Surrogate-model predictions

tetragonal NbPd3(112)/tetragonal CuGaSe2(103) interface / ML-r²SCAN+rVV10 (remark: this method failed a lab check: work of separation) / work of separation: 2.15 J/m²
I-42d MgSiAs2(001) on Pm-3m CsBr(100) / ML-r²SCAN+rVV10 / work of separation: 0.8 J/m²
Cmcm Nb2B3(010) on Fd-3m PrPt2(110) / ML-r²SCAN+rVV10 / work of separation: 3.71 J/m²
Fm-3m InTe(111) on P63/m Si3N4(10-10) / ML-r²SCAN+rVV10 (remark: this method failed a lab check: work of separation) / work of separation: 1.61 J/m²
cubic V3Sb(110)/orthorhombic LaYO3(100) interface / ML-r²SCAN+rVV10 (remark: this method failed a lab check: work of separation) / work of separation: 2.38 J/m²
tetragonal Hf3Si2(110)/antifluorite Na2Te(110) interface / ML-r²SCAN+rVV10 (remark: this method failed a lab check: work of separation) / work of separation: 1.23 J/m²
P4/mmm Ba2Nb5O9(001) on Fddd SrN6(001) / ML-r²SCAN+rVV10 (remark: this method failed a lab check: work of separation) / work of separation: 1.05 J/m²
tetragonal Nb4O5(201)/hexagonal Ru(10-11) interface / ML-r²SCAN+rVV10 / work of separation: 3.05 J/m²
orthorhombic Sr3Sn2O7(100)/rhombohedral CuAlO2(01-12) interface / ML-r²SCAN+rVV10 / work of separation: 1.05 J/m²
hexagonal ScTe(10-13)/trigonal ZrTe2(0001) interface / ML-r²SCAN+rVV10 / work of separation: 1.09 J/m²
cubic VN(100)/orthorhombic AuSn4(010) interface / ML-r²SCAN+rVV10 / work of separation: 0.78 J/m²
D8m V5Si3(110)/tetragonal Zr2Ni(110) interface / ML-r²SCAN+rVV10 / work of separation: 4.06 J/m²
cubic AuZn(111)/cubic TiIr3(110) interface / ML-r²SCAN+rVV10 / work of separation: 4.11 J/m²
Hf(0001)/CaZrO3(001) interface / ML-r²SCAN+rVV10 (remark: this method failed a lab check: a work of adhesion's change between two substrates) / work of separation: 2.3 J/m²
tetragonal Mo2N(001)/hexagonal WC(11-20) interface / ML-r²SCAN+rVV10 / work of separation: 3.99 J/m²
trigonal Ta2C(01-11)/tetragonal V8N(110) interface / ML-r²SCAN+rVV10 / work of separation: 4.61 J/m²
CaF2-type NiSi2(110)/cubic TiRu(111) interface / ML-r²SCAN+rVV10 / work of separation: 4.37 J/m²
tetragonal HfSiS(001)/tetragonal Ba3SiO5(001) interface / ML-r²SCAN+rVV10 (remark: this method failed a lab check: work of separation) / work of separation: 0.44 J/m²
stannite-type Ag2ZnSnS4(001)/Nowotny–Juza LiZnP(110) interface / ML-r²SCAN+rVV10 / work of separation: 0.76 J/m²
face-centered cubic Pt(111)/cubic LaP(100) interface / ML-r²SCAN+rVV10 (remark: this method failed a lab check: work of separation) / work of separation: 2.65 J/m²
Fm-3m Rh(111) on P-62m CaAgP(0001) / ML-r²SCAN+rVV10 (remark: this method failed a lab check: work of separation) / work of separation: 1.82 J/m²
hexagonal Hf5Ge3(10-10)/cubic Ge(110) interface / ML-r²SCAN+rVV10 (remark: this method failed a lab check: work of separation) / work of separation: 3.05 J/m²
orthorhombic VB(111)/orthorhombic ZrSi(111) interface / ML-r²SCAN+rVV10 / work of separation: 3.73 J/m²
orthorhombic ZnAs(001)/monoclinic Ga2O3(100) interface / ML-r²SCAN+rVV10 / work of separation: 0.48 J/m²